Properties predicted by machine learning for possibly hypothetical materials (not simulated directly):

We ran ML-r²SCAN on half-Heusler NiTiSi and found that its mean longitudinal polar phonon is 48.8 meV.